| crystal | space group | functional | bulk modulus [GPa] |
|---|---|---|---|
| CrSiCl6 | P-1 | ML-r2SCAN+U | 11.3 |